# Machine-learning estimates for possibly hypothetical materials

Q: What does ML-r²SCAN+rVV10 with HSE06 band edges give for a hexagonal SrAgP(10-10)/BiGaAs2(001) (P-4m2) [zincblende (100)] heterostructure?
A: The valence offset (film less substrate) is 0.36 eV.

Task: estimate the ML-r2SCAN result for Ni0.51W0.49 glass (remark: a learned potential made the glass; the modulus is about 15% above a fully relaxed glass's).
Answer: Young's modulus 185 GPa

Q: What does ML-r2SCAN give for GdSi on AlN(000-1)?
A: The interface energy is 1.76 J/m².

Q: What does ML-r²SCAN+rVV10 give for In0.61Hf0.2Zn0.19Ox glass (remark: a learned potential made the glass)?
A: The formation energy is -2.19 eV/atom.

Task: estimate the ML-r2SCAN result for Ba3Cl9In2(001) surface [C2/m, no. 12] (from the bulk band edges).
Answer: ionization potential 5.43 eV

Q: What does ML-HSE06 give for Ca4NiO5 [I4]?
A: The electronic permittivity is 3.68.

Q: What does ML-r2SCAN give for CaHo8Li3Nb4O24(110) surface [P-1, no. 2]?
A: The surface energy is 1.10 J/m².

Task: estimate the ML-r2SCAN result for MoO6Y2(001) surface [P4_2/mnm, no. 136].
Answer: ionization potential 5.50 eV

Q: What does ML-LDA give for AgAu6Y2(11-2) surface [C2/m, no. 12]?
A: The surface energy is 1.21 J/m².

Q: What does ML-r2SCAN give for LiNb6Se [Pm-3, no. 200]?
A: The predicted band gap is 0.00 eV.

Q: What does ML-r2SCAN give for TaNbC [Pnma]?
A: The plasma frequency is 2.85 eV.

Q: What does ML-r²SCAN+rVV10 give for C5H5MnN4 [Pca2_1, no. 29]?
A: The hole mass is 9.8 m_e.

Task: estimate the ML-r2SCAN result for Co4FePt [P6/mmm, no. 191].
Answer: predicted band gap 0.00 eV

Task: estimate the ML-r²SCAN with HSE06 band edges result for a P vacancy defect in PRuTa [F-43m, no. 216] (remark: further charges may be stable).
Answer: transition level above valence band (+1/0) 0.84 eV

Task: estimate the ML-r2SCAN result for PH4GeCl3 [R3].
Answer: predicted band gap 3.33 eV

Q: What does ML-r2SCAN give for Na4LaO3(O2) [P-1]?
A: The predicted band gap is 0.48 eV.